These notes report only estimates from a machine-learned model of what the named methods would give, not calculations or measurements. Some random noise has been added.

We report the surrogate HSE06 complex binding energy (sum of the two neutral formation energies minus that of the neutral pair) for a pair of adjacent defects in germanium comprising Hf on the Ge sublattice and a single Ag interstitial as 1.76 eV.
Checked the surrogate HSE06 defect-pair binding energy (all species neutral, positive for attraction) for Al at an interstitial site adjacent to a single F interstitial in SiGe, ordered as zinc blende (the real alloy is random) and got 1.28 eV.
Q: What is the surrogate HSE06 total neutral-cluster binding energy for a cluster of three Be and one Zn substituted next to a vacancy in silicon? A: 6.12 eV.
With the surrogate HSE06 functional, the binding energy (separated minus paired, all defects neutral) for a single Li atom replacing Si and La substituting for Si in adjacent positions in the SiGe (F-43m) lattice works out to about 1.8 eV.
Evaluating the defect-pair binding energy for the nearest-neighbour pair of Ag on the Ge sublattice and substitutional W on the Ge site in SiGe (F-43m) (remark: all defects neutral) with surrogate HSE06 gives about 0.3 eV.
The surrogate HSE06 number for the defect binding energy (pair and separate parts all uncharged, positive means bound) of a defect pair in SiGe, ordered as zinc blende (the real alloy is random) with substitutional Mn on the Ge site next to C at an interstitial site is 2.50 eV.
Q: What is the surrogate HSE06 neutral-pair binding energy (positive when the pair is more stable than its separate neutral parts) for the Ag_i defect paired with Pt substituting for Ge at nearest-neighbour distance in Ge? A: 1.07 eV.
Question: For Ru at an interstitial site and a substitutional Br atom side by side in silicon (remark: all defects neutral), what is the pair binding energy in surrogate HSE06? Answer: about 1.9 eV.
Using surrogate HSE06, we find that the total binding energy (fully separated minus clustered, neutral charge states throughout) for the vacancy-dopant cluster TeSn2V in Ge (Fd-3m) is about 3.2 eV.
Result for a complex of one vacancy and one Sn and one C on adjoining lattice sites in Ge, surrogate HSE06 level, total association energy (energy released when the vacancy and all dopants come together, all species neutral): 0.8 eV.
